| Formula | Symmetry | Functional | Average electron effective mass [m₀] |
|---|---|---|---|
| Rb$_{3}$MoO$_{3}$F$_{3}$ | R3, No. 146 | ML-DFT-r2SCAN | 5.0 |
| Ge$_{21}$H$_{31}$C$_{10}$O$_{3}$F$_{4}$ | P$\bar{1}$, No. 2 | ML-r²SCAN+rVV10 | 2.58 |
| KEuPS$_{4}$ | Pnma, No. 62 | ML-r²SCAN+rVV10 | 0.98 |
| CaMgBe$_{2}$H$_{8}$ | Cmc2$_{1}$, No. 36 | ML-DFT-r2SCAN | 0.76 |
| YSc$_{3}$S$_{6}$ | R$\bar{3}$, No. 148 | ML-r²SCAN+rVV10 | 1.48 |
| CaTiN$_{2}$ | P4/nmm, No. 129 | ML-DFT-r2SCAN | 0.39 |
| Rb$_{2}$CaCdF$_{6}$ | Pmc2$_{1}$, No. 26 | ML-DFT-r2SCAN | 0.59 |
| BaNiB$_{2}$O$_{5}$ | P1, No. 1 | ML-r²SCAN+U | 17.2 |
| Sr$_{3}$TeS$_{2}$ | Immm, No. 71 | ML-r²SCAN+rVV10 | 0.40 |
| In$_{2}$Ga$_{6}$Se$_{9}$O$_{3}$ | Pna2$_{1}$, No. 33 | ML-DFT-r2SCAN | 0.224 |
| Ba$_{8}$Te$_{4}$Se$_{3}$S | R$\bar{3}$m, No. 166 | ML-r²SCAN+rVV10 | 0.42 |
| K$_{2}$MgNp$_{2}$Se$_{6}$ | C2/m, No. 12 | ML-r²SCAN+rVV10 | 10.8 |
| BiLiOS | P4/nmm | ML-DFT-r2SCAN | 0.275 |
| PbNi(SO$_{3}$)$_{2}$ | Pnma, No. 62 | ML-r²SCAN+U | 8.7 |
| Fe$_{9}$O$_{14}$ | P2$_{1}$/c, No. 14 | ML-r²SCAN+U | 5.8 |
| SrIrTaS6 | I41/amd | ML-DFT-r2SCAN | 2.32 |
| Na$_{3}$NbBi$_{3}$O$_{10}$ | P2$_{1}$, No. 4 | ML-DFT-r2SCAN | 1.23 |
| Li$_{2}$NiSn$_{2}$O$_{7}$ | Cm, No. 8 | ML-DFT-r2SCAN | 2.34 |
| TcVI$_{6}$ | P$\bar{3}$1m, No. 162 | ML-r²SCAN+U+rVV10 | 3.2 |
| Au$_{2}$(O$_{2}$)F$_{6}$ | C222$_{1}$, No. 20 | ML-r²SCAN+rVV10 | 3.2 |
| Ca3ZrSiGe2O11 | P222 | ML-r²SCAN, without spin-orbit coupling, over all directions | 0.54 |
| Sr$_{3}$Al$_{2}$P$_{4}$ | C2/c, No. 15 | ML-DFT-r2SCAN | 0.74 |
| K$_{2}$Fe$_{2}$Cl$_{7}$ | Imma, No. 74 | ML-r²SCAN+U+rVV10 | 16.4 |
| CuAsN$_{2}$ | I$\bar{4}$2d, No. 122 | ML-DFT-r2SCAN | 0.211 |